La5Co6Ni4P10 (I4/mmm)
functional: ML-r2SCAN
wavelength (dip in reflectance): 513 nm